Rough figures, taken from calculations and perturbed at random

Within approximate HSE06 hybrid DFT, Zr on Si's site next to a vacancy of Si in α-quartz SiO2 [P3221] (remark: Zr_Si–v_Si can rearrange into a lower defect) is found to have an E_bind (energy released on pairing) for Zr_Si[0] + v_Si[-1] → (Zr_Si–v_Si)[-1] of 4.25 eV. The v_O–In_Hf center in m-HfO2 was studied in approximate HSE06 hybrid DFT, where its E_bind (energy released on pairing) for Fermi level in the middle of the gap equals 0.75 eV. The Si_C–Ge_Si center in 4H-SiC [#186] was studied in approximate HSE06 hybrid DFT (remark: Ge_Si–Si_C(0) can rearrange into a lower defect), where its E_bind (energy released on pairing) for Fermi level at the conduction band minimum equals 0.16 eV. Bi on Si's site next to interstitial Ni in diamond cubic Si [Fd-3m] was studied in approximate HSE06 hybrid DFT, where its E_bind (energy released on pairing) for Bi_Si[0] + Ni_i[0] → (Bi_Si–Ni_i)[0] equals -0.3 eV. Within approximate HSE06 hybrid DFT, C on O's site next to Ca on Zr's site in monoclinic ZrO2 [P21/c] (remark: C_O(+6) may not be converged) is found to have an E_bind (energy released on pairing) for C_O[+6] + Ca_Zr[-2] → (C_O–Ca_Zr)[+4] of 2.82 eV. Within approximate HSE06 hybrid DFT, the v_In–Sn_In center in ZnGaInO4 [#10] (ordered mixed crystal) is found to have an E_bind (energy released on pairing) for Sn_In[+1] + v_In[-2] → (Sn_In–v_In)[-1] of 0.98 eV. The v_P–v_In center in cubic InP [#216] was studied in approximate HSE06 hybrid DFT (remark: v_In can rearrange into a lower defect), where its E_bind (energy released on pairing) for Fermi level at the conduction band minimum equals 1.29 eV. The Mg_Al–Ga_Al center in alpha-Al2O3 was studied in approximate HSE06 hybrid DFT, where its E_bind (energy released on pairing) for Ga_Al[0] + Mg_Al[+1] → (Ga_Al–Mg_Al)[+1] equals 0.11 eV.